Surrogate-model predictions

surrogate r²SCAN+rVV10 run on I4/mcm W5Si3(100) on Pm-3m VTc(100) finished: work of separation = 3.97 J/m²
surrogate r²SCAN+rVV10 run on hexagonal Cr2AlC(10-10)/rhombohedral AgScO2(0001) (remark: this method failed a lab check: work of separation) finished: work of separation = 2.09 J/m²
surrogate r²SCAN+rVV10 run on P63/mmc TiSe(10-10) on Pnma Cr3C2(001) finished: work of separation = 2.66 J/m²
surrogate r²SCAN+rVV10 run on cubic Pt(100)/orthorhombic Nb2C(100) finished: work of separation = 4.92 J/m²
surrogate r²SCAN+rVV10 run on tetragonal V3S(100)/tetragonal BaZrN2(001) (remark: this method failed a lab check: work of separation) finished: work of separation = 1.79 J/m²
surrogate r²SCAN+rVV10 run on P63mc InN(11-20) on Imma Zn2SnO4(001) [spinel (100)] finished: work of separation = 1.86 J/m²
surrogate r²SCAN+rVV10 run on cubic Ir3Ge7(110)/cubic IrAs3(110) (remark: this method failed a lab check: work of separation) finished: work of separation = 2.33 J/m²
surrogate r²SCAN+rVV10 run on W(110)–GaN(10−10) interface (remark: this method failed its lab check) finished: work of separation = 3.35 J/m²
surrogate r²SCAN+rVV10 run on Ir(001)–BaSO4(100) interface (remark: this method failed a lab check: a work of adhesion's change between two substrates) finished: work of separation = 0.7 J/m²
surrogate r²SCAN+rVV10 run on hexagonal Er(0001)/cubic Ni3Ge(110) finished: work of separation = 4.32 J/m²
surrogate r²SCAN+rVV10 run on hexagonal Ta4AlC3(0001)/orthorhombic Zr3AlN(001) finished: work of separation = 3.77 J/m²
surrogate r²SCAN+rVV10 run on Im-3m Nb(100) on I-42d CuAlSe2(110) (remark: this method failed a lab check: work of separation) finished: work of separation = 2.67 J/m²
surrogate r²SCAN+rVV10 run on cubic YPt2(110)/orthorhombic Sr2PdO3(001) (remark: this method failed a lab check: work of separation) finished: work of separation = 1.72 J/m²
surrogate r²SCAN+rVV10 run on cubic IrP3(110)/cubic HoAuSn(110) finished: work of separation = 2.37 J/m²
surrogate r²SCAN+rVV10 run on P42/mnm IrO2(100) on Pnma LaGaO3(100) (remark: this method failed a lab check: work of separation) finished: work of separation = 3.22 J/m²
surrogate r²SCAN+rVV10 run on P42/nmc Nb4O5(100) on Cmc21 ZrGeTe4(010) (remark: this method failed a lab check: work of separation) finished: work of separation = 1.62 J/m²
surrogate r²SCAN+rVV10 run on Fm-3m ZrO2(111) on Fm-3m LaP(100) finished: work of separation = 0.78 J/m²
surrogate r²SCAN+rVV10 run on orthorhombic PtSi(101)/cubic ZrN(100) finished: work of separation = 2.48 J/m²
surrogate r²SCAN+rVV10 run on cubic Cu(100)/cubic MgTe2(100) (remark: this method failed a lab check: work of separation) finished: work of separation = 1.19 J/m²
surrogate r²SCAN+rVV10 run on cubic ScSe(100)/orthorhombic Ir2Si(001) finished: work of separation = 2.86 J/m²
surrogate r²SCAN+rVV10 run on CuAu(101)–BaSO4(100) interface (remark: this method failed a lab check: a work of adhesion's change between two substrates) finished: work of separation = 0.49 J/m²
surrogate r²SCAN+rVV10 run on tetragonal TaNi2(112)/cubic DyH2(111) finished: work of separation = 2.73 J/m²
surrogate r²SCAN+rVV10 run on monoclinic Ta2Se3(10-1)/orthorhombic TiB(001) finished: work of separation = 1.6 J/m²
surrogate r²SCAN+rVV10 run on cubic TiIr3(110)/hexagonal YSi2(10-11) finished: work of separation = 4.69 J/m²
surrogate r²SCAN+rVV10 run on cubic Fe4N(111)/hexagonal La10Si8O3(10-10) finished: work of separation = 2.72 J/m²
surrogate r²SCAN+rVV10 run on P42/mnm IrO2(110) on Fm-3m NbC(100) finished: work of separation = 2.55 J/m²
surrogate r²SCAN+rVV10 run on hexagonal WN(0001)/rhombohedral AlF3(01-12) (remark: this method failed a lab check: work of separation) finished: work of separation = 0.61 J/m²
surrogate r²SCAN+rVV10 run on P63/mmc Ta2GaC(0001) on P63mc BeO(0001)B (remark: this method failed a lab check: work of separation) finished: work of separation = 2.07 J/m²
surrogate r²SCAN+rVV10 run on cubic TbZn(110)/cubic AlSb(110) (remark: this method failed a lab check: work of separation) finished: work of separation = 1.67 J/m²
surrogate r²SCAN+rVV10 run on cubic ErMg(100)/trigonal Ge2Sb2Te5(0001) (remark: this method failed a lab check: work of separation) finished: work of separation = 2.65 J/m²
surrogate r²SCAN+rVV10 run on tetragonal Ba2Nb5O9(001)/cubic LaPd3(111) finished: work of separation = 1.49 J/m²
surrogate r²SCAN+rVV10 run on Ga(010) on LaInO3(100) (orthorhombic perovskite structure) (remark: this method failed a lab check: a work of adhesion's change between two substrates) finished: work of separation = 1.47 J/m²